| Crystal | Space group | Functional | Remark | Result |
|---|---|---|---|---|
| GaZr$_3$C | R$\bar{3}$m | ML-r2SCAN | - | ρ(300 K) 51 uOhm cm |
| amorphous SiO$_2$–In$_3$Ir interface | - | ML-r2SCAN | a learned potential made the glass; this method failed a lab check | WF_eff 4.02 eV |
| ZnMgSe$_4$ | P2$_1$/c | ML-HSE06 | - | predicted band gap 1.88 eV |
| amorphous Al$_2$O$_3$–crystalline NbPtC$_2$ interface, with 4.5 O/nm² at the interface | - | ML-r2SCAN | a learned potential made the glass; this method failed a lab check | WF_eff 4.50 eV |